Estimates, from a fitted model

Each compound, then its ML-estimated shear modulus [GPa]
Mg0.99Mn0.01O2H2 37
SrSi9Co2 77
GaAl6 [R-3m] 28
Cd0.98Pt0.02 22
Hf2Ce2Ca2O9 71
MgCsF3 [Pnma] 23
Sc2NbTaO8 79
Al2MgSm2O7 110
Mg0.7Ge0.3C 42
Zn0.74Fe0.18Mg0.0792Ni0.0008Al2O4 100
Fe0.9Sn0.1Al2O4 90
SiC1.017B0.0032Cu0.0118 180
Ba0.42Sb2.8Sn9.2Ni4 41
InRhV 56
O7Pt2Y2 90
HoSi2C2 [P4/mbm] 90
AlGd3 27
HfAs2 73
Na0.85Li0.15 2.4
B2GeO5 61
Li9Al3P8O29 35
AuCr2 68
Ni4Sb8.95Sn3.05 40
PbZrS4 21